Every entry in this file is a machine-learned estimate of what the listed functional would return, not a calculated or measured result. Some random noise has been added.

In ML-predicted r²SCAN, the segregation energy per dopant atom associated with the Sc_i defect placed at the Be-on-Ge(110) interface (remark: an idealized interface) is -1.6 eV.
For an extra O atom between lattice sites at the interface between Au and Si(111) (remark: an idealized interface), we find the ML-predicted r²SCAN bulk-to-interface segregation energy to be -0.72 eV.
The ML-predicted r²SCAN value of the segregation energy (negative when the best interface site is more stable than a site inside the semiconductor) for a substitutional As atom where TiAl (L10) meets Si(110) (remark: an idealized interface) is about -1.0 eV.
The ML-predicted r²SCAN solute segregation energy (energy with the dopant at its preferred interface site less that with it in the semiconductor) for an extra Zr atom between lattice sites at the Si(111) face beneath a layer of Pd (remark: an idealized interface) is -2.0 eV.
Evaluating the segregation energy (best interface site versus semiconductor bulk, negative values favour pile-up) for the Ag interstitial at the Sr5Ge3 (relaxed from COD 8101451)/Ge(110) interface (remark: an idealized interface) with ML-predicted r²SCAN gives about -2.0 eV.
In ML-predicted r²SCAN, the best-site segregation energy (interface minus semiconductor interior) associated with As occupying one Si site at the Si(001) face beneath a layer of ZrW2 (relaxed from COD 1540828) (remark: an idealized interface) is -0.62 eV.
The ML-predicted r²SCAN result for the segregation energy of substitutional Sn on the Ge site sitting between the Ti2Cu3 film and the Ge(001) surface (remark: an idealized interface) is -0.4 eV.
Next is the Ni_i defect at the Si(111) face beneath a layer of BaGe (relaxed from COD 2311050) (remark: an idealized interface), where ML-predicted r²SCAN puts the interface segregation energy (referenced to the dopant inside the semiconductor, negative if the best interface site attracts it) at -0.63 eV.
Density functional theory with ML-predicted r²SCAN puts the minimum segregation energy (interface minus semiconductor interior, at the most favourable site) for P on a host lattice site at the interface of Os on SiGe(001) (remark: an idealized interface) at -0.6 eV.
